Machine-learning estimates, not calculations

With ML-r2SCAN, we obtain for interstitial N [-1] in Al2O3 (space group R-3c) (corundum) a migration barrier of 1.76 eV.
Calculations on the Cu interstitial with interstitial Co as its nearest neighbour in Hf0.5Zr0.5O2 in hafnia's polar orthorhombic form, with Hf and Zr in alternate (001) planes with ML-estimated HSE06 yield a complex binding energy with E_F at mid-gap of 0.19 eV.
Calculations on interstitial Ta carrying total charge +4 in GaN (space group P63mc) (wurtzite) with ML-estimated r2SCAN yield a rate-limiting migration barrier of 1.61 eV.
Calculations on Se migration by the interstitial mechanism in HfO2 (space group P21/c) (monoclinic, charge -2) with ML-estimated r2SCAN yield a hopping barrier for long-range diffusion of 2.01 eV.
Calculations on Ti substituting for Ge with N occupying one Ge site as its nearest neighbour in germanium with surrogate HSE06 yield a binding energy of the complex formed via N_Ge(+1) + Ti_Ge(0) → N_Ge–Ti_Ge(+1) of 0.77 eV.
With ML-predicted HSE06, we obtain for the nearest-neighbour pair of the Nb_B substitutional defect and the P_B substitutional defect in c-BN (remark: shallow levels aren't counted) a +3/+2 charge-state transition energy above the VBM of 2.09 eV.
Calculations on a nearest-neighbor pair of a Zr_Si substitution and a P atom occupying a Si site in β-Si3N4 with surrogate HSE06 yield an equilibrium binding energy at mid-gap of 0.28 eV.
Calculations on the interstitial Sb atom [+3] in MoS2 (space group P63/mmc) (bulk 2H) with ML-predicted HSE06 yield a migration energy of 1.39 eV.
With estimated HSE06, we obtain for the Na_Ga-Ta_Ga complex in monoclinic Ga2O3 (remark: shallow levels aren't counted) a depth of the +2/+1 level below the CBM of 3.74 eV.
Calculations on a nearest-neighbor pair of a Si atom occupying an O site and Mg substituting for In in InGaZnO4 (space group P2/m) (an ordered alloy) with ML-HSE06 (remark: shallow levels aren't counted) yield a (0/-1) level measured from the valence band maximum of 2.51 eV.
Calculations on Sc on Si's site next to Sn on C's site in 4H-SiC with surrogate HSE06 (remark: shallow levels aren't counted) yield a location of ε(0/-1) above the valence band edge of 1.55 eV.
Calculations on the B_Mg-Hf_Mg complex in rock-salt MgO with estimated HSE06 yield an association energy for B_Mg(-1) + Hf_Mg(0) → B_Mg–Hf_Mg(-1) of 2.09 eV.
With surrogate HSE06, we obtain for the nearest-neighbour configuration of an interstitial N atom and a single Cl atom replacing O in bixbyite Sc2O3 (remark: shallow levels aren't counted) a transition level above valence band (0/-1) of 3.86 eV.
Calculations on the first-neighbour pair formed by the F interstitial and the Na interstitial in zinc-blende SiGe (space group F-43m) (an ordered alloy) with ML-estimated HSE06 (remark: shallow levels aren't counted) yield a ε(+2/0) − E_V of 0.07 eV.
Calculations on vacancy-mediated Fe_Ga (V_Ga partner) [-2] in GaAs (space group F-43m) (zinc-blende) with surrogate r2SCAN yield a migration energy of 2.06 eV.
With ML-HSE06, we obtain for the interstitial S atom with charge +1 in zinc-blende AlAs a migration enthalpy of 1.35 eV.